Machine-learning estimates (not first-principles results).

NbSn (space group P4/mmm); ML-r2SCAN; ρ0λ product: 12.9 ×10⁻¹⁶ Ω m²
MgPtAu4 (space group C2/c); ML-r2SCAN; ρ0λ product: 12.6 ×10⁻¹⁶ Ω m²
Sr2La3Sn4 (space group P21/c); ML-r2SCAN; ρ0λ product: 146 ×10⁻¹⁶ Ω m²
Nb6RuSc (space group Pm-3); ML-r2SCAN; ρ0λ product: 12.4 ×10⁻¹⁶ Ω m²
Y2Al (space group P-62m); ML-r2SCAN; ρ0λ product: 24.4 ×10⁻¹⁶ Ω m²
Sr4Pd3Ir (space group Pmm2); ML-r2SCAN; ρ0λ product: 33.9 ×10⁻¹⁶ Ω m²
Ag2Sc5Mg (space group I4/mmm); ML-r2SCAN; ρ0λ product: 24.1 ×10⁻¹⁶ Ω m²
Pu2LaSr3O8 (space group Amm2); ML-r2SCAN; ρ0λ product: 223 ×10⁻¹⁶ Ω m²
Zn14Sc3La2Sr2 (space group Pnma); ML-r2SCAN; ρ0λ product: 24.3 ×10⁻¹⁶ Ω m²
La2ScIr4Sb3 (space group P-4m2); ML-r2SCAN; ρ0λ product: 26.6 ×10⁻¹⁶ Ω m²
Zn6Sr4F19 (space group I23); ML-r2SCAN; ρ0λ product: 65 ×10⁻¹⁶ Ω m²
U5As4P6 (space group R3m); ML-r2SCAN; ρ0λ product: 73 ×10⁻¹⁶ Ω m²